Sr2Fe4Cu3Ru3O22 (No. 15) was studied in ML-r2SCAN meta-GGA, where its modulus of rigidity equals 82 GPa.
The (001) surface of Sr6CaMgGe4Se2O14 (P-1) was studied in ML-r2SCAN meta-GGA, where its γ_surf equals 0.76 J/m^2.
Within ML-r2SCAN meta-GGA, Ba6Pu4UCrO18 (P-3m1) is found to have an incompressibility of 126 GPa.
CoPd2(10-11) surface (No. 194) was studied in ML-r2SCAN meta-GGA, where its work function Φ equals 4.75 eV.